{"formula": "C6H14N8NiO2", "sg": "P21/c", "case": "(10-1) surface", "xc": "ML-r2SCAN+rVV10", "ionisation energy [eV]": 4.71}
{"formula": "K2LaBiSe4(100) surface", "sg": "Fmm2", "xc": "ML-r2SCAN+rVV10", "ionisation energy [eV]": 4.89}
{"formula": "Zn2Pt3O8(100) surface", "sg": "C2/m", "xc": "ML-r2SCAN+U", "ionisation energy [eV]": 6.35}
{"formula": "Y2O3(100) surface", "sg": "Fddd", "xc": "ML-r2SCAN+rVV10", "ionisation energy [eV]": 5.11}